Estimates for ideal, clean interfaces

With estimated r²SCAN+rVV10, we obtain for TlBiS2 (10-14) with a VTc (110) overlayer (remark: this method failed a lab check: work of separation) an interface separation energy of 2.95 J m⁻².
Calculations on TlI (111) with an InI (111) overlayer with estimated r²SCAN+rVV10 yield an interface separation energy of 0.37 J m⁻².
Calculations on Zr(0001) on Nb2C(01−12) (anti-CdI2 structure) with estimated r²SCAN+rVV10 (remark: this method has passed no lab check, and failed one on pairs that react) yield a work of interfacial separation per unit area of 3.78 J m⁻².
Calculations on the interface between Co (0001) and C49-structured HfSi2 (101) with estimated r²SCAN+rVV10 (remark: this method has passed no lab check, and failed one on pairs that react) yield a work of interfacial separation per unit area of 3.82 J m⁻².
Calculations on HfRu (100) with a ScPt (110) overlayer with estimated r²SCAN+rVV10 yield an interface separation energy of 3.99 J m⁻².
With estimated r²SCAN+rVV10, we obtain for Zr (10-10) with a PdCoO2 (01-15) overlayer an interface separation energy of 4.85 J m⁻².
Calculations on PdGe (011) with an IrO2 (101) overlayer with estimated r²SCAN+rVV10 yield an interface separation energy of 1.88 J m⁻².
Calculations on Ba4Ta2O9 (0001) with a 1T'-MoTe2 (001) overlayer with estimated r²SCAN+rVV10 (remark: this method failed a lab check: work of separation) yield an interface separation energy of 0.37 J m⁻².
With estimated r²SCAN+rVV10, we obtain for Bi2In4S9 (100) with a Zr5Ge3 (10-10) overlayer (remark: this method failed a lab check: work of separation) an interface separation energy of 1.89 J m⁻².
Calculations on Ir (100) with a Ru2Si (001) overlayer with estimated r²SCAN+rVV10 yield an interface separation energy of 5.15 J m⁻².
With estimated r²SCAN+rVV10, we obtain for NiSi2 (110) with a LiGa (110) overlayer an interface separation energy of 1.63 J m⁻².
With estimated r²SCAN+rVV10, we obtain for Cmcm YSi(111) on Pnma HfSi(001) an interface separation energy of 2.13 J m⁻².
Calculations on Mg (0001) with a Nb5B6 (010) overlayer with estimated r²SCAN+rVV10 yield an interface separation energy of 2.76 J m⁻².
Calculations on WS2 (0001) with a Pm (0001) overlayer with estimated r²SCAN+rVV10 (remark: this method failed a lab check: work of separation) yield an interface separation energy of 1.41 J m⁻².
Calculations on Pnna BiTaO4(010) on Pca21 ZrO2(210) with estimated r²SCAN+rVV10 yield an interface separation energy of 1.15 J m⁻².
With estimated r²SCAN+rVV10, we obtain for Pm-3m BaZrO3(100) on Pm-3m RbAu(100) an interface separation energy of 0.78 J m⁻².
With estimated r²SCAN+rVV10, we obtain for the interface between AgMg (110) and rutile-structured OsO2 (101) (remark: this method has passed no lab check, and failed one on pairs that react) a work of interfacial separation per unit area of 2.16 J m⁻².
Calculations on SiGe (110) with a Mg2NF (101) overlayer with estimated r²SCAN+rVV10 yield an interface separation energy of 0.76 J m⁻².
With estimated r²SCAN+rVV10, we obtain for SnO (001) with a Cu2CdSnS4 (001) overlayer an interface separation energy of 0.57 J m⁻².
With estimated r²SCAN+rVV10, we obtain for Fm-3m Pd(110) on Fd-3m Si(100) (remark: this method failed a lab check: work of separation) an interface separation energy of 5.26 J m⁻².
With estimated r²SCAN+rVV10, we obtain for Pm-3m TiTc(110) on P42/mnm TiO2(100) (remark: this method failed a lab check: work of separation) an interface separation energy of 2.13 J m⁻².
Calculations on Cmcm VB(010) on Fmmm Rb2P3(111) with estimated r²SCAN+rVV10 (remark: this method failed a lab check: work of separation) yield an interface separation energy of 2.38 J m⁻².
Calculations on the interface between CuPd (110) and C40-structured TaSi2 (11−21) with estimated r²SCAN+rVV10 (remark: this method has passed no lab check, and failed one on pairs that react) yield a work of interfacial separation per unit area of 3.69 J m⁻².
With estimated r²SCAN+rVV10, we obtain for Cu2ZnSiS4 (110) with a Pt2B (0001) overlayer (remark: this method failed a lab check: work of separation) an interface separation energy of 1.28 J m⁻².